Machine-learning estimates, not calculations

ML-HSE06 hybrid DFT run on silicon (Si), Cu in an interstitial position complexed with a substitutional Bi dopant finished: binding energy (positive if they attract) (Bi_Si(+1) + Cu_i(+1) → Bi_Si–Cu_i(+2)) = -0.39 eV
surrogate HSE06 hybrid DFT run on α-alumina (R-3c, rhombohedral), La on the Al site complexed with Be on the Al site finished: binding energy (positive if they attract) (Fermi level at mid-gap) = 0.38 eV
ML-predicted r2SCAN meta-GGA run on carbon (C) (Fd-3m, cubic), Cr interstitial migration, diamond-cubic, q=0 finished: migration barrier = 2.65 eV
estimated HSE06 hybrid DFT run on baddeleyite-type hafnium oxide, Ta on the Hf site complexed with Br on the O site finished: binding energy (positive if they attract) (between neutral defects) = 0.96 eV
ML-HSE06 hybrid DFT run on hafnium silicate (HfSiO₄) (I4₁/amd, tetragonal), Y on the Si site complexed with La on the Hf site finished: binding energy (positive if they attract) (La_Hf(-1) + Y_Si(+1) → La_Hf–Y_Si(0)) = 0.54 eV
ML-predicted HSE06 hybrid DFT run on tungsten disulfide (WS₂) (P6₃/mmc, hexagonal), Hf interstitial migration, bulk 2H, q=+2 finished: migration barrier = 1.59 eV
surrogate HSE06 hybrid DFT run on 4H-silicon carbide, Cl in an interstitial position complexed with a Si vacancy finished: binding energy (positive if they attract) (v_Si(-2) + Cl_i(+1) → v_Si–Cl_i(-1)) = 4.48 eV
ML-predicted HSE06 hybrid DFT run on magnesium oxide (MgO), N on the O site complexed with Li on the Mg site finished: binding energy (positive if they attract) (Li_Mg(-1) + N_O(-1) → Li_Mg–N_O(-2)) = -0.65 eV